Crystal  Space group  System  Functional  Remark  Result
tetragonal AgK4Te3  I4/mcm, #140  -  ML-r2SCAN+rVV10  -  plasma frequency 1.3 eV
amorphous Al0.8Ho0.2O1.5 on GaN  -  -  ML-r2SCAN with hybrid band edges  a learned potential made the glass; this method failed a lab check; 4f levels left out  conduction band offset (Al0.8Ho0.2O1.5 relative to GaN) 2.3 eV
trigonal Bi2Hf2Mg2PdPo4  P-3m1, #164  -  ML-DFT (r2SCAN)  -  bulk modulus K 36 GPa
monoclinic NdO6Tm3  P21/m, #11  -  ML-DFT (r2SCAN)  without LO-TO splitting  highest-frequency Γ mode without LO–TO splitting 628 cm⁻¹
tetragonal Cu2O5Y2  I41/amd, #141  -  ML-hybrid DFT (HSE06)  -  formation energy from the elements -2.3 eV per atom
single-layer PtS2 in contact with Ag(110)  -  -  ML-r2SCAN+rVV10  -  ideal work of separation (unrelaxed) 0.9 J m-2
Br-doped Mo at 700 K  -  -  ML-DFT (r2SCAN)  -  ΔG_seg at grain boundaries -1.7 eV
cubic PoRb2  Fm-3m, #225  -  ML-DFT (r2SCAN)  -  optical dielectric constant calculated with r2SCAN 3.6
Sr5Pa3O12  P-4m2  neutral O vacancy, O-rich  ML-DFT (r2SCAN)  -  energy of formation 6.4 eV
hexagonal At2ClNaSe2Te  P63, #173  -  ML-r2SCAN+rVV10  -  bulk modulus K 17 GPa
In0.25Al0.125Ga0.625As/AlP on a (001) InP substrate  -  -  ML-HSE06 + SOC  this method failed a lab check  conduction band offset E_c(AlP) − E_c(In0.25Al0.125Ga0.625As) 0.0 eV
body-centered cubic Mo  -  La as a dilute alloying solute  ML-DFT (r2SCAN)  -  enthalpy of solution from the pure element 3.4 eV